ML estimates (not calculations):

Calculations on a-Te₀.₆₇Al₀.₂₄Si₀.₀₉O₁.₈₈ with ML-r2SCAN+rVV10 (remark: a learned potential made the glass) yield a tensile modulus of 52.2 GPa.